Estimates, from a fitted model

Columns: ML-estimated Debye temperature [K]; ML-estimated bulk modulus B [GPa]; ML-estimated shear modulus [gigapascals]; ML-estimated thermal conductivity [W/(cm K)]; ML-estimated polycrystalline Young's modulus [GPa]
GePd₂S | 230 110 33 0.118 92
GdHg₂ | 168 64 27 0.132 72
ZrPd₂Ge | 225 150 37 0.072 102
CaAu₄P₁₂ | 308 80 38 0.0277 96
YbNi₃ | 299 140 53 0.175 143
GdMg₂Ag₉ | 206 80 27 0.405 74
Cmmm LiLa₁.₉₆Ce₀.₀₄Si₂Ge₄ | 305 71 43 0.137 104
V0.99Mo0.01C0.87 | 861 260 180 0.256 423